# A fitted model's guesses (not calculations)

formula; space group; case; functional; ionization potential (IP) [eV]
InGa3F12; C2; (130) surface; ML-r²SCAN; 9.67
Cs6AlTl4Sb4P11; P-1; (12-1) surface; ML-r²SCAN; 3.54